At the ML-r2SCAN level, the (111) surface of Zr32C31 [Pm-3m] shows a surface energy of 2.4 J/m2. According to ML-r2SCAN, the ordered Rb$_{0.5}$K$_{1.5}$CuP (20-1) surface [No. 6] has a surface energy of 0.3 J/m2. According to ML-r2SCAN, the (100) surface of CeBe6Zn3NiRh5 [P2/c] has a surface energy of 1.7 J/m2. According to ML-r2SCAN, the (010) surface of SrW2O4(AsO4)2 [P21/c] has a surface energy of 0.5 J/m2.